Estimated by a model fitted to DFT

silicon, Au_Si-Cu_i complex by ML-predicted HSE06 => energy released by the reaction Au_Si(-1) + Cu_i(+1) → Au_Si–Cu_i(0) 0.87 eV
SiC in P63mc, Cu in interstitial configuration in charge state +2, 4H by surrogate r2SCAN => rate-limiting migration barrier 1.77 eV
HfZrO4 in Pc, Cd on Hf's site next to Ti on Zr's site, an ordered alloy by estimated HSE06 => binding energy (positive if they attract) (Cd_Hf(0) + Ti_Zr(+1) → Cd_Hf–Ti_Zr(+1)) 0.45 eV
zinc-blende GaAs in F-43m, nearest-neighbour pair of a single La atom replacing Ga and one Ga atom in place of a host As atom by surrogate HSE06 => complex binding energy, Ga_As(-1) + La_Ga(0) → Ga_As–La_Ga(-1) 0.21 eV
β-Ga2O3, complex of one F atom in an interstitial position and S occupying one O site at nearest-neighbour separation by ML-HSE06 => binding energy (positive if they attract) (Fermi level at the host's own trapped hole's level) 1.24 eV
monoclinic HfO2 in P21/c, nearest-neighbor pair of a N_i interstitial and an extra, interstitial copper atom by ML-predicted HSE06 => binding energy (positive if they attract) (between neutral defects) 3.28 eV
wurtzite GaN, single Mg atom replacing Ga adjacent to Na at an interstitial site by estimated HSE06 => association energy for Mg_Ga(-1) + Na_i(+1) → Mg_Ga–Na_i(0) 0.61 eV
Ge-I, nearest-neighbor pair of a Li_i interstitial and Ag substituting for Ge by ML-HSE06 => binding energy for Ag_Ge(-2) + Li_i(+1) → Ag_Ge–Li_i(-1) 0.81 eV